Properties predicted by machine learning (not calculations):

According to ML-DFT-r2SCAN, MgGa2TeS6 (space group C2/c) has a universal anisotropy index of 0.5. At the ML-DFT-r2SCAN level, GdYP₂O₈ (space group No. 119) shows a universal anisotropy index of 2.0.